Estimates, from a fitted model

For each compound: ML-estimated highest phonon frequency ω_max [cm⁻¹]; ML-estimated volume per atom [Å³]; ML-estimated enthalpy of formation ΔH_f [eV/atom]
Ge0.3Sn0.7O2 is 830 11.07 -2.0
LiEuSe2O8 is 942 13.23 -1.7
La2Ge0.21Sn0.79O5 is 752 15.54 -3.2
RbTbSi3Hg12S20 is 534 23.8 -0.58
BrO3 is 976 15.82 0.03
CsY(TeO3)2 is 792 18.83 -2.1
KSbC2N2 is 2095 22.2 0.04
Tl3BiS3 is 290 27.5 -0.38
Al2H5NaSiSr is 1372 13.88 -0.30
Nb2VO2 is 553 12.32 -1.8
PrSbTe3 is 163 31.7 -0.9
Ag2WCl4O2 is 903 21.2 -1.1
Cd1.75Si1.25O4 is 978 12.36 -2.3
AgS2 is 481 19.64 -0.09
SmRh3C is 504 14.32 -0.51
NiSe0.7S1.18 is 424 16.34 -0.40
CuHgTeBr (Pmma, no. 51) is 214 27.9 -0.36
LuVF8 is 839 13.77 -3.3
Ba16Ta4Pd3 is 151 41.1 -0.07
CrFePO is 562 11.32 -1.2
Te3MoO6 is 800 16.62 -1.2
ZrZnO3 is 687 11.49 -3.0
LiAgO is 608 13.66 -1.1
Mg2SnPd0.12S3.88 is 390 21.4 -1.2